Calculated results with some random noise added

Calculations on the Mg_Hf-Nb_Hf pair in monoclinic HfO2 with approximate HSE06 yield a location of ε(-2/-3) above the valence band edge of 5.03 eV.